Surrogate-model predictions

When one Ag atom in place of a host Hf atom directly beside substitutional Ta on the Hf site in Hf0.5Zr0.5O2 in hafnia's polar orthorhombic form, with Hf and Zr in alternate (001) planes is calculated with estimated HSE06 (remark: shallow levels aren't counted), the -3/-4 thermodynamic level below the CBM is 0.17 eV.
We ran ML-predicted HSE06 on Al on Ge's site next to Mg on Ge's site in rutile GeO2 (remark: shallow levels aren't counted) and found that its transition level for +1/0 relative to the VBM is 0.15 eV.
We ran ML-estimated HSE06 on Zr on Hf's site next to interstitial Ni in monoclinic HfO2 (remark: shallow levels aren't counted) and found that its transition level above valence band (-1/-2) is 5.43 eV.
We ran surrogate HSE06 on I in place of one N atom next to an extra, interstitial K atom in wurtzite AlN (remark: shallow levels aren't counted) and found that its +1/-1 level, VBM-referenced is 5.32 eV.
We ran estimated HSE06 on B on C's site next to interstitial Co in 4H-SiC and found that its defect-pair binding energy for B_C(-1) + Co_i(+2) → B_C–Co_i(+1) is 1.86 eV.
We ran ML-r2SCAN on zirconium migration by the interstitial mechanism in GaN (space group P63mc) (wurtzite, charge +4) and found that its migration energy is 1.65 eV.
We ran surrogate HSE06 on the Nb_Si-V_Si complex in alpha-quartz SiO2 (space group P3221) and found that its binding energy when E_F lies at mid-gap is 4.08 eV.
When Cu at a Zn site beside Ag in place of one Zn atom in wurtzite ZnO (space group P63mc) is calculated with ML-predicted HSE06 (remark: shallow levels aren't counted), the transition level above valence band (0/-1) is 1.21 eV.
We ran estimated HSE06 on the As_Ga substitutional defect paired with Zn on the Ga sublattice at nearest-neighbour distance in 3C-GaP (remark: shallow levels aren't counted) and found that its transition level above valence band (+1/0) is 1.15 eV.
When one Be atom in an interstitial position with Ti occupying one Ga site as its nearest neighbour in monoclinic Ga2O3 is calculated with estimated HSE06 (remark: shallow levels aren't counted), the +3/+2 level below the conduction band minimum is 1.44 eV.
We ran estimated HSE06 on Li on Al's site next to Sn on Al's site in alpha-Al2O3 (space group R-3c) (remark: shallow levels aren't counted) and found that its energy of the 0/-1 transition above the valence band top is 1.07 eV.
When a N interstitial beside substitutional Mg on the Si sublattice in sinoite (Si2N2O) is calculated with estimated HSE06, the binding energy (positive if they attract) (Mg_Si(-2) + N_i(-3) → Mg_Si–N_i(-5)) is -2.33 eV.